Machine-learning estimates, not calculations

P63/m Si3N4 (10-10) covered by P42/mnm Ti2N (210); surrogate r2SCAN+rVV10 (remark: this method failed a lab check: work of separation); work of separation 3.35 J/m²
Fm-3m NiO (100) covered by P63/mmc Sr (10-11); surrogate r2SCAN+rVV10 (remark: this method failed a lab check: work of separation); work of separation 0.72 J/m²
P63/mmc ScTe (10-10) covered by Im-3m Ta (111); surrogate r2SCAN+rVV10; work of separation 1.85 J/m²
Pnma SnSe (100) covered by I4/mmm La2BiO2 (103); surrogate r2SCAN+rVV10 (remark: this method failed a lab check: work of separation); work of separation 0.73 J/m²
P63/mmc CrSb(0001) on Pm-3m TiRu(110); surrogate r2SCAN+rVV10; work of separation 2.62 J/m²
F-43m GaP(100) on Pm-3m KMgF3(100); surrogate r2SCAN+rVV10; work of separation 0.7 J/m²
Immm Na2PtO2 (001) covered by P42/mnm MgSb2O6 (001); surrogate r2SCAN+rVV10; work of separation 1.57 J/m²
Pnma La2TiO5 (100) covered by I4/mmm Pt2Si (112); surrogate r2SCAN+rVV10 (remark: this method failed a lab check: work of separation); work of separation 1.69 J/m²
P4/nmm SrTiN2 (001) covered by F-43m ZnS (100); surrogate r2SCAN+rVV10; work of separation 1.29 J/m²
P63/mmc Zn (10-10) covered by I4/mmm MoSi2 (110); surrogate r2SCAN+rVV10; work of separation 2.5 J/m²
C2/m As2Te3 (001) covered by I41/amd WB (001); surrogate r2SCAN+rVV10 (remark: this method failed a lab check: work of separation); work of separation 1.44 J/m²
P4/mmm MnPt (001) covered by Pnnm CrB4 (100); surrogate r2SCAN+rVV10; work of separation 5.52 J/m²
I41md TaAs(103) on R-3m PtCoO2(01-12); surrogate r2SCAN+rVV10; work of separation 1.59 J/m²
Fm-3m NaCl (110) covered by Pm-3n Mo3Si (110); surrogate r2SCAN+rVV10 (remark: this method failed a lab check: work of separation); work of separation 1.01 J/m²
Pnma SrZnO2(001) on Fm-3m K2SnCl6(111); surrogate r2SCAN+rVV10; work of separation 0.74 J/m²
P6/mmm TiB2 (10-12) covered by Pm-3n V3Sb (100); surrogate r2SCAN+rVV10; work of separation 3.98 J/m²
Pca21 ZrO2(110) on P2/c ScNbO4(010); surrogate r2SCAN+rVV10; work of separation 1.87 J/m²
P63/m Sr3GaN3(0001) on P-3m1 Ag2BaS2(0001); surrogate r2SCAN+rVV10; work of separation 1.41 J/m²
Fd-3m ZnAl2O4 (100) covered by P-4m2 CdZnTe2 (100) [zincblende (110)]; surrogate r2SCAN+rVV10; work of separation 0.91 J/m²
Fm-3m CdF2 (111) covered by Pm-3n Nb3Sn (111); surrogate r2SCAN+rVV10 (remark: this method failed a lab check: work of separation); work of separation 1.58 J/m²
Fd-3m HfMo2 (111) covered by Fm-3m Yb (110); surrogate r2SCAN+rVV10; work of separation 2.47 J/m²
Pm-3m BaSnO3 (100) covered by Pm-3m PdCu3 (100); surrogate r2SCAN+rVV10 (remark: this method failed a lab check: work of separation); work of separation 1.9 J/m²
Pnma SrIn2O4 (100) covered by Fm-3m Ni (111); surrogate r2SCAN+rVV10 (remark: this method failed a lab check: work of separation); work of separation 2.35 J/m²
P4/mmm NbIr(110) on P6/mmm MgB2(10-11); surrogate r2SCAN+rVV10; work of separation 4.32 J/m²